Values estimated by a neural network for real and hypothetical materials

[ML-r2SCAN0] Lu8MnSc7O24 (space group No. 2): enthalpy of formation = -3.80 eV per atom
[ML-r2SCAN+rVV10] Sc2GeSe4 (space group P63/mmc): enthalpy of formation = -1.37 eV per atom
[ML-r2SCAN+U] Ra4Ca6F19 (space group I-43m): enthalpy of formation = -3.92 eV per atom
[ML-DFT-r2SCAN] Sr6TiNi2Ru2AuO11 (space group No. 25): enthalpy of formation = -2.27 eV per atom